Estimated by a model fitted to DFT

cassiterite (SnO2), Sb-Si pair (Sb_Sn–Si_Sn); estimated DFT-HSE06 (remark: shallow levels aren't counted); transition level above valence band (+2/+1): 0.16 eV